Estimates for ideal, clean interfaces

formula  theory  remark  work of separation [J/m2]
rhombohedral perovskite PrAlO3(01-12)/cubic Si(100) stack  estimated r2SCAN+rVV10  -  2.16
P42/mnm MoO2(101) on Fd-3m LiGa(110)  estimated r2SCAN+rVV10  -  1.91
Cmcm NiB(010) on P3121 Se(10-10)  estimated r2SCAN+rVV10  this method failed a lab check: work of separation  1.13
tetragonal CoSn2(101)/trigonal AgScSe2(10-10) stack  estimated r2SCAN+rVV10  this method failed a lab check: work of separation  0.78
cubic Cu3Au(100)/cubic YbHg(110) stack  estimated r2SCAN+rVV10  -  2.6
cubic ThN(100)/tetragonal CuGaS2(101) stack  estimated r2SCAN+rVV10  this method failed a lab check: work of separation  1.92
orthorhombic YSi(111)/tetragonal BaTiO3(100) stack  estimated r2SCAN+rVV10  this method failed a lab check: work of separation  1.61
Pm-3m Ti3AlN(110) on I4/m Nb5Se4(110)  estimated r2SCAN+rVV10  -  2.58
tetragonal Ba2Nb5O9(001)/hexagonal WC(11-20) stack  estimated r2SCAN+rVV10  -  2.01
cubic CoAl(110)/γ-Mg2GeO4(110) stack  estimated r2SCAN+rVV10  this method failed a lab check: work of separation  2.04
cubic ScPt(110)/cubic InP(100) stack  estimated r2SCAN+rVV10  this method failed a lab check: work of separation  2.09
CsCl-type HoRh(100)/triclinic HfZrO4(101) [baddeleyite (-101)] stack  estimated r2SCAN+rVV10  this method failed a lab check: work of separation  2.19
cubic Fe(111)/tetragonal Nb4O5(201) stack  estimated r2SCAN+rVV10  -  2.77
cubic ScPt3(100)/orthorhombic Pt3Ge2(001) stack  estimated r2SCAN+rVV10  -  2.96
Mn5Si3-type Ti5Si3(0001)/MgCu2-type ZrW2(100) stack  estimated r2SCAN+rVV10  -  4.7
hexagonal ZrB2(11-20)/tetragonal FePt(001) stack  estimated r2SCAN+rVV10  -  4.43